compound & space group & system & method & remark & result \\
\hline
CsAl(NH2)4 & P4/n & - & ML-r²SCAN+rVV10 & - & predicted VBM–CBM gap 3.95 eV \\
Y$_{4}$InS$_{3}$ & Pbcn, no. 60 & - & ML-r²SCAN+rVV10 & - & enthalpy of formation -1.86 eV per atom \\
ordered In$_{0.5}$Al$_{1.5}$Te$_{3}$ & P3$_{2}$, no. 145 & (11$\bar{2}$1) face & ML-r²SCAN+rVV10 & - & ionisation energy 5.48 eV \\
VNi2 on AlGaN2(10-10) & - & - & ML-r2SCAN & - & interfacial energy 1.89 J/m2 \\
NiGa4Al & I4/mcm & - & ML-r2SCAN & - & enthalpy of formation -0.18 eV per atom \\
Si$_{4}$H$_{6}$N$_{6}$O & Cc, no. 9 & - & ML-r²SCAN+rVV10 & - & effective mass of a hole (m*$_{h}$) 4.5 m0 \\
LaZn5 on diamond(111) & - & - & ML-r2SCAN & - & interfacial energy 3.12 J/m2 \\
Sc$_{6}$Fe$_{16}$Ga$_{7}$Ti & Fm$\bar{3}$m, no. 225 & - & ML-r²SCAN, quasi-harmonic to first order & - & r2SCAN-calculated average linear thermal expansivity at T = 300 K 9.5 10⁻⁶/K \\
La6Y3In2GaS18 & Cm & - & ML-HSE06 & - & predicted VBM–CBM gap 2.83 eV \\
Pt$_{2}$Se$_{3}$ & C2/m, no. 12 & - & ML-r2SCAN & - & rigidity modulus 20.5 GPa \\
single-layer SnS$_{2}$ in contact with VSe$_{2}$ & - & - & ML-r²SCAN+rVV10 with HSE06 band edges & this method failed a lab check & electron barrier height 0.35 eV \\
Ni$_{19}$FeO$_{20}$ & C2/m, no. 12 & - & ML-r²SCAN+U & - & enthalpy of formation -1.25 eV per atom \\
LiTl(SeO$_{4}$)$_{2}$ & I4$_{1}$22, no. 98 & - & ML-r2SCAN & - & bulk modulus B 51.6 GPa \\
Os(0001) on Ta2C(01−12) (anti-CdI2 structure) & - & - & ML-r²SCAN+rVV10 & this method failed a lab check & separation work 4.48 J/m2 \\
interface of BaHf$_{0.25}$Ti$_{0.75}$O$_{3}$ with Y$_{0.5}$Bi$_{0.5}$Al$_{0.25}$Lu$_{0.75}$O$_{3}$, coherently strained to (001)-oriented PbSnO$_{3}$ & - & - & an ML model of a dielectric-dependent hybrid with spin–orbit coupling & this method failed a lab check & valence band offset of BaHf$_{0.25}$Ti$_{0.75}$O$_{3}$ with respect to Y$_{0.5}$Bi$_{0.5}$Al$_{0.25}$Lu$_{0.75}$O$_{3}$ -1.01 eV \\
Bi(TeO$_{3}$)F & Pca2$_{1}$, no. 29 & - & ML-r2SCAN & - & effective mass of a hole (m*$_{h}$) 3.7 m0 \\
Ba2ZrSnO6 & Fm-3m & Sn and Zr on each other's sites, charge: 0 & ML-r2SCAN & - & antisite pair formation energy (nearby sites) 0.31 eV \\
BeSiAs2 & P-42c & (211) surface, from the bulk band edges & ML-r²SCAN+rVV10 & - & ionisation energy 5.31 eV \\
Rh(001) on LiYF4(112) (scheelite structure) & - & - & ML-r²SCAN+rVV10 with HSE06 band edges & - & electron barrier height 4.52 eV \\
Pt(001) coating on Mo$_{2}$C(111) (ζ-Fe2N structure) & - & - & ML-r²SCAN+rVV10 & this method failed a lab check & separation work 4.45 J/m2 \\
Se$_{63}$Si$_{37}$ glass & - & - & ML-r²SCAN+D3 & a learned potential made the glass & energy of formation (E$_{form}$) -0.38 eV per atom \\
In$_{3}$O$_{4}$F & P$\bar{3}$, no. 147 & - & ML-r2SCAN & - & bulk modulus B 138 GPa \\
Tl2ZnBr4 & P21/m & - & ML-r²SCAN+rVV10 & - & conduction-band effective mass 0.59 m0 \\
PtSiSb & Pbca, no. 61 & tin replacing antimony & ML-r²SCAN with HSE06 band edges & further charges may be stable & trap level E$_{t}$ − E$_{v}$ (0/−) 0.00 eV \\